Predictions of a model fitted to DFT for real and hypothetical materials (not first-principles results)

Formula & Theory & Remark & Formation energy E_f [eV per atom] \\
\hline
amorphous As31Ge9Te60 & ML-r2SCAN+D3 & a learned potential made the glass & 0.11 \\
a-Ge26As9Se65 (at.%) & ML-r2SCAN+D3 & a learned potential made the glass & -0.14 \\